These calculated values have been blurred a little, so none is exact

Calculations on Fe interstitial in the +2 charge state in ZnSe (F-43m) (zinc-blende, unpaired electrons: 4) with approximate r2SCAN yield a migration barrier (in all three dimensions) of 0.3 eV.